Estimates for ideal, clean interfaces

Compound & Method & W$_{sep}$ [J/m^2] \\
\hline
I4/mmm OsAl$_2$(001) covered by Fm$\bar{3}$m K$_2$SnCl$_6$(100) & surrogate r2SCAN+rVV10 & 0.42 \\